Calculated results with some random noise added

With approximate HSE06, we obtain for the V_O–V_O complex in cubic Y2O3 (Ia-3, #206) a (0/-) CTL below the CBM of 0.01 eV.

With approximate HSE06, we obtain for the Ca_Al–V_N complex in AlN (remark: at or just beyond a band edge in HSE06) a (2-/3-) CTL below the CBM of -0.64 eV.

With approximate HSE06, we obtain for the Zn_Ga–V_As complex in GaAs (remark: the host may rearrange around Zn_Ga–v_As(-2)) a (0/2-) CTL below the CBM of 0.43 eV.

Calculations on the F_N–P_N complex in GaN with approximate HSE06 yield a (2+/0) CTL below the CBM of 1.14 eV.